the SrₓPb₁₋ₓZrO₃ (x = 0.5)–Y₀.₅Bi₀.₅Al₀.₂₅Sc₀.₇₅O₃ heterointerface (substrate: KNbO₃(001)) was studied in an ML model of a dielectric-dependent hybrid + SOC (remark: this method failed a lab check), where its valence band offset of Sr₀.₅Pb₀.₅ZrO₃ with respect to Y₀.₅Bi₀.₅Al₀.₂₅Sc₀.₇₅O₃ equals -0.02 eV.
Within an ML model of a dielectric-dependent hybrid + SOC, BaSnO3/K0.5Na0.5Ta0.25Nb0.75O3 on K0.5Na0.5Ta0.25Nb0.75O3(001) (remark: this method failed a lab check) is found to have a valence band offset of BaSnO₃ with respect to K₀.₅Na₀.₅Ta₀.₂₅Nb₀.₇₅O₃ of -0.45 eV.
LaSc0.25In0.75O3/CaHfO3 on GdScO3(001) was studied in an ML model of a dielectric-dependent hybrid + SOC (remark: this method failed a lab check), where its valence band offset of LaSc₀.₂₅In₀.₇₅O₃ with respect to CaHfO₃ equals 0.67 eV.
Within an ML model of a dielectric-dependent hybrid + SOC, the β-Al₀.₅In₀.₂₅Ga₁.₂₅O₃–β-(AlₓGa₁₋ₓ)₂O₃ (x = 0.375) heterointerface (substrate: β-AlGaO₃(−201)) (remark: this method failed a lab check) is found to have a valence band offset of β-Al₀.₅In₀.₂₅Ga₁.₂₅O₃ with respect to β-Al₀.₇₅Ga₁.₂₅O₃ of 0.35 eV.
Within an ML model of a dielectric-dependent hybrid + SOC, SrHf0.5Ti0.5O3/PbTiO3 on NdScO3(001) (remark: this method failed a lab check) is found to have a valence band offset of SrHf₀.₅Ti₀.₅O₃ with respect to PbTiO₃ of -1.31 eV.
K0.5Na0.5SbO3/Sr0.5Pb0.5HfO3 on CaTiO3(001) was studied in an ML model of a dielectric-dependent hybrid + SOC (remark: this method failed a lab check), where its valence band offset of K₀.₅Na₀.₅SbO₃ with respect to Sr₀.₅Pb₀.₅HfO₃ equals -1.89 eV.
Within an ML model of a dielectric-dependent hybrid + SOC, the KNbO₃–PbHfₓTi₁₋ₓO₃ (x = 0.75) heterointerface (substrate: KTaO₃(001)) (remark: this method failed a lab check) is found to have a valence band offset of KNbO₃ with respect to PbHf₀.₇₅Ti₀.₂₅O₃ of -0.85 eV.
the LaScₓY₁₋ₓO₃ (x = 0.75)–BaₓPb₁₋ₓZrO₃ (x = 0.5) heterointerface (substrate: SrSnO₃(001)) was studied in an ML model of a dielectric-dependent hybrid + SOC (remark: this method failed a lab check), where its valence band offset of LaSc₀.₇₅Y₀.₂₅O₃ with respect to Ba₀.₅Pb₀.₅ZrO₃ equals -0.54 eV.
Within an ML model of a dielectric-dependent hybrid + SOC, the β-Al₀.₅In₀.₂₅Ga₁.₂₅O₃–β-AlInₓGa₁₋ₓO₃ (x = 0.5) heterointerface (substrate: β-Ga₂O₃(−201)) (remark: this method failed a lab check) is found to have a valence band offset of β-Al₀.₅In₀.₂₅Ga₁.₂₅O₃ with respect to β-AlIn₀.₅Ga₀.₅O₃ of -0.08 eV.
the CaSnO₃–LaAlₓY₁₋ₓO₃ (x = 0.75) heterointerface (substrate: NdGaO₃(001)) was studied in an ML model of a dielectric-dependent hybrid + SOC (remark: this method failed a lab check), where its valence band offset of CaSnO₃ with respect to LaAl₀.₇₅Y₀.₂₅O₃ equals -0.80 eV.
Within an ML model of a dielectric-dependent hybrid + SOC, the KTaₓSb₁₋ₓO₃ (x = 0.5)–LaInO₃ heterointerface (substrate: LaInO₃(001)) (remark: this method failed a lab check) is found to have a valence band offset of KTa₀.₅Sb₀.₅O₃ with respect to LaInO₃ of -0.36 eV.
Within an ML model of a dielectric-dependent hybrid + SOC, the PbHfO₃–BaₓPb₁₋ₓSnO₃ (x = 0.5) heterointerface (substrate: La₀.₅Bi₀.₅InO₃(001)) (remark: this method failed a lab check) is found to have a valence band offset of PbHfO₃ with respect to Ba₀.₅Pb₀.₅SnO₃ of 0.79 eV.
Within an ML model of a dielectric-dependent hybrid + SOC, the NaSbO₃–K₀.₅Na₀.₅Nb₀.₅Sb₀.₅O₃ heterointerface (substrate: KTa₀.₇₅Sb₀.₂₅O₃(001)) (remark: this method failed a lab check) is found to have a valence band offset of NaSbO₃ with respect to K₀.₅Na₀.₅Nb₀.₅Sb₀.₅O₃ of -0.17 eV.
Within an ML model of a dielectric-dependent hybrid + SOC, the Y₀.₅Bi₀.₅Al₀.₅Lu₀.₅O₃–AgTaₓSb₁₋ₓO₃ (x = 0.25) heterointerface (substrate: PrScO₃(001)) (remark: this method failed a lab check) is found to have a valence band offset of Y₀.₅Bi₀.₅Al₀.₅Lu₀.₅O₃ with respect to AgTa₀.₂₅Sb₀.₇₅O₃ of 0.50 eV.
Within an ML model of a dielectric-dependent hybrid + SOC, the β-AlₓIn₁₋ₓGaO₃ (x = 0.75)–β-AlGaO₃ heterointerface (substrate: β-Al₀.₅Ga₁.₅O₃(010)) (remark: this method failed a lab check) is found to have a valence band offset of β-Al₀.₇₅In₀.₂₅GaO₃ with respect to β-AlGaO₃ of 0.04 eV.
Within an ML model of a dielectric-dependent hybrid + SOC, the β-AlInₓGa₁₋ₓO₃ (x = 0.5)–β-AlInₓGa₁₋ₓO₃ (x = 0.25) heterointerface (substrate: β-Al₀.₅Ga₁.₅O₃(−201)) (remark: this method failed a lab check) is found to have a valence band offset of β-AlIn₀.₅Ga₀.₅O₃ with respect to β-AlIn₀.₂₅Ga₀.₇₅O₃ of 0.32 eV.